ML estimates for real and hypothetical materials (not simulated directly):

We ran ML-HSE on MgAlH5 [P21/c] and found that its estimated band-gap energy is 4.09 eV.
When LiCaAg10F13 [Fdd2] is calculated with ML-GW (G₀W₀@r2SCAN), the estimated band-gap energy is 2.25 eV.
When CaSrSi2F12 [R-3, #148] is calculated with ML-HSE, the estimated band-gap energy is 9.96 eV.
We ran ML-HSE on Pb3K2Cl8 [C2/m, #12] and found that its estimated band-gap energy is 4.54 eV.
We ran ML-HSE on SnCo3Cu2S8 [R-3m, #166] and found that its estimated band-gap energy is 0.00 eV.
We ran ML-HSE on Ca2Zr2AsP3O16 [P-1] and found that its estimated band-gap energy is 5.73 eV.
We ran ML-HSE on Cr3K2O8 [P2_12_12, #18] and found that its estimated band-gap energy is 2.83 eV.
When CuZnGaS3 [C2/c] is calculated with ML-HSE, the estimated band-gap energy is 1.88 eV.
When PtMg2O4 [P4_122, #91] is calculated with ML-HSE, the estimated band-gap energy is 3.91 eV.
We ran ML-HSE on HgCuAgGeSe4 [I-4, #82] and found that its estimated band-gap energy is 0.42 eV.
When K2CsSi2NH4F20 [P1, #1] is calculated with ML-HSE, the estimated band-gap energy is 6.29 eV.
When NbAcBa2O6 [R-3, #148] is calculated with ML-HSE, the estimated band-gap energy is 4.74 eV.